Estimates, from a fitted model

For each compound: ML-estimated energy gap [eV]; ML-estimated formation enthalpy [eV/atom]; ML-estimated thermal conductivity [W/(m K)]; ML-estimated Debye temperature [K]
Ba₂.₉₇Ca₀.₀₃SmIr₂O₉ 0.44, -2.37, 1.6, 320
CaCe₂Se₄ (No. 220) 1.8, -2.23, 1.2, 240
LiH₂BrS 5.0, -0.83, 1.3, 220
ZrS₂.₁Se₀.₉ (No. 11) 1.7, -1.52, 4.4, 270
CsMn0.15Ni0.85I3 1.4, -0.93, 0.51, 110
Tm₄Sc₂Zn₂NiS₁₂ 1.7, -1.85, 1.3, 300
Ca₃S₉O₂ 2.8, -1.23, 1.7, 290
CsSbGe₂O₆ 4.1, -1.84, 1.5, 290
Tl₉LaTe₆ (No. 87) 0.47, -0.48, 0.45, 120
K₄Mn₀.₅Cu₀.₅Sb₂Br₁₂ 1.8, -1.24, 0.40, 140
MnGe₂PbO₆ 3.0, -1.83, 2.4, 350
Cs₂HfCuS₄ 2.6, -1.43, 0.8, 170
Pb₃Br₁.₉₆Cl₀.₀₄O₂ 2.9, -1.18, 0.65, 140
Ca2SmCeTe5 1.2, -1.74, 0.8, 190
Na₂BaSiSe₄ 3.3, -1.40, 1.0, 210
AsPb₂BO₆ 3.5, -1.71, 1.6, 270